Surrogate-model predictions

compound	method	remark	ideal work of separation [J/m^2]
P6322 BaAl2O4(0001) on Pnma YFeO3(110)	ML-estimated r2SCAN+rVV10	-	2.28
tetragonal Pt₃Ge(101) with a cubic YB₆(111) overlayer	ML-estimated r2SCAN+rVV10	-	3.44
tetragonal AgLaOS(001) with a trigonal SrZn₂As₂(101̄1) overlayer	ML-estimated r2SCAN+rVV10	-	1.34
cubic Co₂MnAl(110) with a cubic PaIr₃(100) overlayer	ML-estimated r2SCAN+rVV10	-	4.69
tetragonal PrSF(001) with an orthorhombic Cs₂S₃(010) overlayer	ML-estimated r2SCAN+rVV10	-	0.27
cubic Rb₂PtCl₆(100) with a cubic Ca₃PN(110) overlayer	ML-estimated r2SCAN+rVV10	-	0.99
cubic GaN(111)A with a cubic NdMg₂(111) overlayer	ML-estimated r2SCAN+rVV10	this method failed a lab check: work of separation	3.37
tetragonal CuBSe₂(101) with a rhombohedral LaAlO₃(101̄4) overlayer	ML-estimated r2SCAN+rVV10	-	1.09
orthorhombic CaSnO₃(100) with a hexagonal Nb₂GaC(0001) overlayer	ML-estimated r2SCAN+rVV10	this method failed a lab check: work of separation	3.84
orthorhombic NdRhO₃(100) with a tetragonal CuGaSe₂(110) overlayer	ML-estimated r2SCAN+rVV10	-	1.36
Fm-3m Ag(111) on I-42d CuBS2(103)	ML-estimated r2SCAN+rVV10	this method failed a lab check: work of separation	0.93
orthorhombic Ag₂O₃(010) with a tetragonal Nb₅Ge₃(101) overlayer	ML-estimated r2SCAN+rVV10	this method failed a lab check: work of separation	8.35
Pnma Cr3C(011) on P63/mmc Ru(10-10)	ML-estimated r2SCAN+rVV10	-	6.12
cubic GeTe(100) with a tetragonal CoGa₃(001) overlayer	ML-estimated r2SCAN+rVV10	this method failed a lab check: work of separation	1.57
trigonal Mg₃Sb₂(0001) with a cubic HfN(100) overlayer	ML-estimated r2SCAN+rVV10	this method failed a lab check: work of separation	1.3
Pm-3m ThRh3(100) on P4/mmm MnPt(001)	ML-estimated r2SCAN+rVV10	-	5.98
cubic ErMg(111) with a hexagonal WC(101̄0) overlayer	ML-estimated r2SCAN+rVV10	-	3.62
tetragonal CuAlSe₂(110) with a rhombohedral KErTe₂(101̄4) overlayer	ML-estimated r2SCAN+rVV10	-	0.46
orthorhombic Ba₃P₄(100) with a cubic HoTl(110) overlayer	ML-estimated r2SCAN+rVV10	this method failed a lab check: work of separation	1.33
tetragonal AgGaTe₂(101) with an orthorhombic Sb₂S₃(100) overlayer	ML-estimated r2SCAN+rVV10	-	0.22
tetragonal Na₂HgO₂(001) with a GaSe(0001) (P6̄m2) overlayer	ML-estimated r2SCAN+rVV10	-	0.24
tetragonal MnO₂(100) with a cubic GeTe(111) overlayer	ML-estimated r2SCAN+rVV10	-	0.94
rhombohedral Al₂O₃(011̄2) with a rhombohedral LiPb(101̄1) overlayer	ML-estimated r2SCAN+rVV10	this method failed a lab check: work of separation	1.59
cubic ScB₁₂(110) with a hexagonal ThIr₅(101̄0) overlayer	ML-estimated r2SCAN+rVV10	-	4.25
cubic TbHg(111) with a cubic Cu(111) overlayer	ML-estimated r2SCAN+rVV10	-	2.38
P4/mmm MnPt(110) on R3c BiAlO3(11-20)	ML-estimated r2SCAN+rVV10	this method failed a lab check: work of separation	2.14
orthorhombic Rb₂PtS₂(001) with a monoclinic Cu₆Sn₅(001) overlayer	ML-estimated r2SCAN+rVV10	this method failed a lab check: work of separation	0.43
Pm-3m SrTl(110) on Pnma CsPbBr3(010)	ML-estimated r2SCAN+rVV10	this method failed a lab check: work of separation	0.94
Pt(001) on MoB2(01−12) (rhombohedral MoB2 structure)	ML-estimated r2SCAN+rVV10	this method has passed no lab check, and failed one on pairs that react	4.53
hexagonal NdGa₂(0001) with an orthorhombic Cu₃Al(001) overlayer	ML-estimated r2SCAN+rVV10	-	2.69
P42/mnm TaO2(100) on I4/mcm Mo2B(101)	ML-estimated r2SCAN+rVV10	-	2.52
orthorhombic Ta₅B₆(010) with a cubic YZn(100) overlayer	ML-estimated r2SCAN+rVV10	-	3.91